formula, method, remark, electron barrier from the first layer into the second [eV]
junction between KxAg1−xNbO3 (x = 0.5) and LaxY1−xScO3 (x = 0.5) on KTa0.5Nb0.5O3(001), an ML model of a dielectric-dependent hybrid with spin–orbit coupling, this method failed a lab check, 3.22
Sr0.5Pb0.5SnO3/KTaO3 on Ba0.5Ca0.5HfO3(001), an ML model of a dielectric-dependent hybrid with spin–orbit coupling, this method failed a lab check, 0.02
junction between La0.5Y0.5Al0.5In0.5O3 and KTaxNb1−xO3 (x = 0.5) on BaTiO3(001), an ML model of a dielectric-dependent hybrid with spin–orbit coupling, this method failed a lab check, -2.74
junction between β-AlInxGa1−xO3 (x = 0.5) and β-Al1.25In0.25Ga0.5O3 on β-Ga2O3(010), an ML model of a dielectric-dependent hybrid with spin–orbit coupling, this method failed a lab check, 0.73